Estimated by a model fitted to DFT

Calculations on P-3m1 TiTe2(0001) on P-1 HfZrO4(110) [baddeleyite (110)] with ML-predicted r²SCAN+rVV10 (remark: this method failed a lab check: work of separation) yield an interface separation energy of 0.4 J m⁻².
With ML-predicted r²SCAN+rVV10, we obtain for a film of ZrSi(010) (Cmcm) on Cu$_{2}$ZnGeSe$_{4}$(001) (I$\bar{4}$2m) (remark: this method failed a lab check: work of separation) an interface separation energy of 1.6 J m⁻².
With ML-predicted r²SCAN+rVV10, we obtain for a film of CuI(111)B (F$\bar{4}$3m) on SrZn$_{2}$As$_{2}$(0001) (P$\bar{3}$m1) an interface separation energy of 0.6 J m⁻².
Calculations on Fm-3m Ag(100) on P4/nmm LaSF(101) with ML-predicted r²SCAN+rVV10 (remark: this method failed a lab check: work of separation) yield an interface separation energy of 0.9 J m⁻².
With ML-predicted r²SCAN+rVV10, we obtain for a film of HfRu(110) (Pm$\bar{3}$m) on CoSb$_{3}$(110) (Im$\bar{3}$) (remark: this method failed a lab check: work of separation) an interface separation energy of 2.8 J m⁻².
With ML-predicted r²SCAN+rVV10, we obtain for a film of TiSi$_{2}$(010) (Cmcm) on BaMoO$_{3}$(100) (Pm$\bar{3}$m) an interface separation energy of 2.9 J m⁻².
Calculations on a film of PrMg$_{2}$(100) (Fd$\bar{3}$m) on Cs$_{2}$GeF$_{6}$(110) (Fm$\bar{3}$m) with ML-predicted r²SCAN+rVV10 (remark: this method failed a lab check: work of separation) yield an interface separation energy of 1.1 J m⁻².
Calculations on a film of AlB$_{2}$(10$\bar{1}$1) (P6/mmm) on FeAs$_{2}$(010) (Pnnm) with ML-predicted r²SCAN+rVV10 (remark: this method failed a lab check: work of separation) yield an interface separation energy of 1.4 J m⁻².
Calculations on a film of Tb(10$\bar{1}$0) (P6$_{3}$/mmc) on RbI(100) (Fm$\bar{3}$m) with ML-predicted r²SCAN+rVV10 (remark: this method failed a lab check: work of separation) yield an interface separation energy of 0.2 J m⁻².
Calculations on a film of SbI$_{3}$(10$\bar{1}$1) (R$\bar{3}$) on Ba$_{2}$ZnBi$_{2}$(010) (Ibam) with ML-predicted r²SCAN+rVV10 yield an interface separation energy of 0.5 J m⁻².
With ML-predicted r²SCAN+rVV10, we obtain for P4/mmm FePt(101) on Pm-3m LaCd(100) an interface separation energy of 3.3 J m⁻².
With ML-predicted r²SCAN+rVV10, we obtain for a film of SmRh(100) (Pm$\bar{3}$m) on RbCaF$_{3}$(100) (Pm$\bar{3}$m) (remark: this method failed a lab check: work of separation) an interface separation energy of 1.1 J m⁻².
Calculations on a film of CoAl(110) (Pm$\bar{3}$m) on Sr(10$\bar{1}$0) (P6$_{3}$/mmc) with ML-predicted r²SCAN+rVV10 yield an interface separation energy of 2 J m⁻².
Calculations on a film of TiAl(101) on ZnF$_{2}$(100) (rutile type) with ML-predicted r²SCAN+rVV10 (remark: this method has passed no lab check, and failed one on pairs that react) yield a work of interfacial separation per unit area of 2.1 J m⁻².
With ML-predicted r²SCAN+rVV10, we obtain for a film of Cd(0001) on In$_{2}$O$_{3}$(01$\bar{1}$2) (corundum structure) (remark: this method failed a lab check: a work of adhesion's change between two substrates) a work of interfacial separation per unit area of 1 J m⁻².
Calculations on a film of PbSe(110) (Fm$\bar{3}$m) on BaZnOS(110) (Cmcm) with ML-predicted r²SCAN+rVV10 yield an interface separation energy of 0.9 J m⁻².
With ML-predicted r²SCAN+rVV10, we obtain for a film of NiTe$_{2}$(0001) (P$\bar{3}$m1) on Ta$_{5}$B$_{6}$(010) (Cmmm) an interface separation energy of 1.6 J m⁻².
With ML-predicted r²SCAN+rVV10, we obtain for Fm-3m ScS(100) on Pm-3m SrMnO3(110) (remark: this method failed a lab check: work of separation) an interface separation energy of 2 J m⁻².
Calculations on I4/mcm SrS2(001) on F-43m YNiSb(110) with ML-predicted r²SCAN+rVV10 yield an interface separation energy of 2.5 J m⁻².
Calculations on a film of Hf$_{3}$AlN(001) (Cmcm) on YSi$_{2}$(103) (I4$_{1}$/amd) with ML-predicted r²SCAN+rVV10 yield an interface separation energy of 2.5 J m⁻².
With ML-predicted r²SCAN+rVV10, we obtain for a film of MoSi$_{2}$(101) (I4/mmm) on As$_{2}$O$_{5}$(101) (P2$_{1}$2$_{1}$2$_{1}$) (remark: this method failed a lab check: work of separation) an interface separation energy of 2.8 J m⁻².
Calculations on a film of CuAu$_{3}$(110) (Pm$\bar{3}$m) on LaRh(001) (Cmcm) with ML-predicted r²SCAN+rVV10 yield an interface separation energy of 3 J m⁻².
With ML-predicted r²SCAN+rVV10, we obtain for a film of ZrB$_{2}$(10$\bar{1}$1) (P6/mmm) on Ag$_{2}$F(10$\bar{1}$0) (P$\bar{3}$m1) an interface separation energy of 2.5 J m⁻².
Calculations on a film of CuInS$_{2}$(110) (I$\bar{4}$2d) on ZrOS(110) (P2$_{1}$3) with ML-predicted r²SCAN+rVV10 yield an interface separation energy of 1.2 J m⁻².